Estimates, from a fitted model

# ML-estimated enthalpy of formation [eV per atom]; ML-estimated highest phonon frequency [cm⁻¹]; ML-estimated shear modulus [gigapascals]
SrH2O2 = -2.01, 3942, 20
HfN2 = -1.31, 873, 190
Sm3BO6 = -3.61, 1060, 59
K6CrO6 = -1.82, 752, 12
SbPF8 = -2.57, 941, 7.1
K2GeO3 = -2.08, 791, 21
RbAs3 = -0.28, 320, 7.6
Tm3BrO7 = -2.77, 762, 54
TlBr3 = -0.58, 220, 5.7
Nd2Ge2O7 = -2.90, 843, 56
GaRe2 = -0.08, 236, 130
NaPt5 = -0.13, 234, 74
Nb3Cu = 0.00, 259, 65
Mn3Sn2Br14 = -0.99, 234, 8
Al3Cu4 = -0.21, 365, 59
FeBiSb2BrO5 = -1.33, 647, 24